Q: What does ML-r2SCAN+rVV10 with HSE06 band edges give for a magnesium-on-calcium antisite defect in Ca3MgTe4 (R-3m) (in the growth regime where the defect forms most readily) (remark: further charges may be stable)?
A: The formation energy with Fermi level in mid gap is 0.11 eV.